ML-r2SCAN predicts that LaHo$_{4}$Mg$_{3}$Cu$_{3}$Ag (space group R3m) has a reflectivity at 450 nm of 48.1 %.
ML-HSE06 gives Cu2ZnBS3Br (space group Pmn21) a crystal density of 4.34 g/cm3.
ML-r2SCAN shifted to the HSE06 gap gives Zn$_{2}$Te$_{2}$WO$_{11}$ (space group P3) a refractive index n (λ → ∞) of 2.08.
ML-r2SCAN predicts that Na$_{3}$Sb$_{3}$O$_{6}$(VO$_{4}$)$_{2}$ (space group P2$_{1}$/c) has a Debye temp. of 471 K.